These calculated values have been blurred a little, so none is exact.

For substitutional Se on Ge or Si sites at the Ge/Si0.25Ge0.75(001) interface (areal density 0.79 × 10¹⁴ cm⁻²) (remark: the alloy is an ordered stand-in), approximate r2SCAN meta-GGA gives the segregation energy (from the interior of Si0.25Ge0.75) as 0.01 eV.
For the segregation energy (from the interior of AlN) of O in place of N at the interface of AlN on GaN(0001) (2.85×10¹⁴ per cm²), approximate r2SCAN meta-GGA yields -0.51 eV.
With the approximate r2SCAN meta-GGA functional, the segregation energy (from the interior of Ge) for the GaAs/Ge(110) heterojunction with Mg replacing an interfacial Ge atom (areal density 1.46 × 10¹⁴ cm⁻²) works out to -0.4 eV.
The approximate r2SCAN meta-GGA functional places the segregation energy (from the interior of Si0.5Ge0.5) for P substituting for Ge or Si at the Si0.5Ge0.5/Si(001) heterointerface (areal density 1.69 × 10¹⁴ cm⁻²) (remark: the alloy is an ordered stand-in) at -0.2 eV.
Using approximate r2SCAN meta-GGA, we find that the segregation energy (from the interior of Al0.5Ga0.5As) for interfacial Si occupying Al or Ga lattice sites in the Al0.5Ga0.5As/GaAs(001) heterostructure (areal density 1.56 × 10¹⁴ cm⁻²) is 0.0 eV.
Checked the approximate r2SCAN meta-GGA segregation energy (from the interior of Al0.25Ga0.75As) for Te substituting for As at the Al0.25Ga0.75As/GaAs(001) heterointerface (areal density 0.78 × 10¹⁴ cm⁻²) and got about 0.0 eV.
The value we adopt for the approximate r2SCAN meta-GGA segregation energy (from the interior of Si) of interstitial H at the Si0.5Ge0.5/Si(001) interface (areal density 1.69 × 10¹⁴ cm⁻²) (remark: the alloy is an ordered stand-in) is about 0.0 eV.
Q: What is the approximate r2SCAN meta-GGA segregation energy (from the interior of Si0.5Ge0.5) for Sb substituting for Ge or Si at the Si0.5Ge0.5/Si(001) heterointerface (areal density 1.69 × 10¹⁴ cm⁻²) (remark: the alloy is an ordered stand-in)? A: about -0.05 eV.
Entry for interstitial F at the Si0.5Ge0.5/Ge(001) interface (areal density 1.55 × 10¹⁴ cm⁻²) (remark: the alloy is an ordered stand-in): approximate HSE06 hybrid DFT segregation energy (from the interior of Ge) = about -0.3 eV.
The approximate HSE06 hybrid DFT number for the segregation energy (from the interior of Si) of Te in place of Ge or Si at the interface of Si0.5Ge0.5 on Si(110) (1.19×10¹⁴ per cm²) (remark: the alloy is an ordered stand-in) is about -0.1 eV.
Q: What is the approximate r2SCAN meta-GGA segregation energy (from the interior of Si) for Al in place of Ge or Si at the interface of Si0.5Ge0.5 on Si(111) (1.95×10¹⁴ per cm²) (remark: the alloy is an ordered stand-in)? A: -0.4 eV.
Approximate r2SCAN meta-GGA | Br as an interstitial at the interface of Si0.5Ge0.5 on Si(111) (1.95×10¹⁴ per cm²) (remark: another sort of site lies lower; the alloy is an ordered stand-in) | segregation energy (from the interior of Si0.5Ge0.5) | 0.01 eV
In this work, the segregation energy (from the interior of Ge) for a substitutional Be impurity (Ge or Si site) at the Ge-on-Si(110) interface (areal density 1.59 × 10¹⁴ cm⁻²) at the approximate HSE06 hybrid DFT level is 0.13 eV.
The approximate r2SCAN meta-GGA data give the segregation energy (from the interior of Si0.5Ge0.5) for Te in place of Ge or Si at the interface of Si0.5Ge0.5 on Si(110) (1.19×10¹⁴ per cm²) (remark: the alloy is an ordered stand-in) as 0.1 eV.
The approximate r2SCAN meta-GGA number for the segregation energy (from the interior of Si0.5Ge0.5) of B substituting for Ge or Si at the Si0.5Ge0.5/Si(001) heterointerface (areal density 0.84 × 10¹⁴ cm⁻²) (remark: the alloy is an ordered stand-in) is about 0.0 eV.
Q: What is the approximate r2SCAN meta-GGA segregation energy (from the interior of Ge) for Cl as an interstitial at the interface of Si0.5Ge0.5 on Ge(001) (0.78×10¹⁴ per cm²) (remark: the alloy is an ordered stand-in)? A: -0.25 eV.
